Learned estimates of DFT results

We ran ML-r²SCANh on CdSn3GeTe2O3 (space group P3m1) (remark: without LO-TO splitting) and found that its highest-frequency Γ mode without LO–TO splitting is 545 cm-1. When Te7As8Se4S (space group P-31c) is calculated with ML-r²SCAN+rVV10 (remark: without LO-TO splitting), the highest-frequency Γ mode without LO–TO splitting is 263 cm-1.